# Approximate values from a learned model for materials that may not exist

At the ML-r²SCAN+rVV10 level, C10H19N2O4V (P21) shows a me* of 22.7 m₀. According to ML-r2SCAN, Ag2 Hf1 S3 (C2/m) has a me* of 0.96 m₀. At the ML-r2SCAN level, Be23Si5N22 (Pm) shows a me* of 0.59 m₀. At the ML-r2SCAN level, Mo2 N5 Y1 (P42_12) shows a me* of 0.95 m₀. According to ML-r²SCAN+rVV10, Pu1 Se6 Tl3 Y2 (R3) has a me* of 16.3 m₀. According to ML-r²SCAN+rVV10, K1 Rb1 S3 Si1 (C2/m) has a me* of 1.04 m₀. At the ML-r²SCAN+rVV10 level, H13 Mn15 N3 O2 (P-1) shows a me* of 2.19 m₀. According to ML-r²SCAN+rVV10, Bi1 La3 S8 Tl4 (R-3m) has a me* of 0.37 m₀.